Surrogate-model predictions for materials that may not exist

crystal  theory  γ_int [J m⁻²]
Er5Si3 on diamond(110)  ML-r2SCAN  3.67
ZrOs contact on AlP (001)  ML-r2SCAN  0.87
Rh2P on F-terminated diamond(001)  ML-r2SCAN  -2.63
Ti2N contact on AlN (10-10)  ML-r2SCAN  1.56
Ru contact on Ga2AsP (001)  ML-r2SCAN  1.22
Ni contact on 3C-SiC (001)  ML-r2SCAN  1.28
Hf2Ni contact on AlGaN2 (10-10)  ML-r2SCAN  -0.94
ScAl3 contact on ZnO (000-1)  ML-r2SCAN  -5.23
Hf2Cu contact on SiGe (001)  ML-r2SCAN  -0.19
FeCo2Ga contact on Cd2SeTe (001)  ML-r2SCAN  1.77
Nb3Sb contact on InP (001)  ML-r2SCAN  0.17
SrSi contact on α-Ga2O3 (11-20)  ML-r2SCAN  -3.67